Estimated by a model fitted to DFT

Q: What does ML-estimated HSE06 give for the K_i defect next to P at a site normally held by O in α-quartz SiO2 (remark: shallow levels aren't counted)?
A: The position of the +2/+1 level above the VBM is 1.84 eV.

Task: estimate the ML-HSE06 result for the 1NN complex of C substituting for O with the Na_Zn substitutional defect in wurtzite ZnO [P63mc].
Answer: binding energy associated with C_O(+1) + Na_Zn(-1) → C_O–Na_Zn(0) 1.04 eV

Q: What does ML-predicted r2SCAN give for Te on the Si site paired with a Si vacancy in NiSi [Pnma] (orthorhombic)?
A: The long-range migration barrier is 1.87 eV.

Q: What does ML-predicted HSE06 give for a Ca atom occupying a W site beside a Be atom occupying a W site in bulk 2H-WSe2 (remark: shallow levels aren't counted)?
A: The ε(0/-1) referenced to the valence band edge is 0.52 eV.